Compound  Symmetry  Case  Method  Result
orthorhombic thallium gallium fluoride TlGa₃F₁₀  Pmma, No. 51  pair of Ga_Tl and Tl_Ga antisite defects, charge: 0  ML-r2SCAN meta-GGA  energy cost of swapping two nearby atoms 3.6 eV
monoclinic Ba₁₃Si₁₄O  C2/m, No. 12  -  ML-r2SCAN meta-GGA  bare plasma frequency ωpl 1.2 eV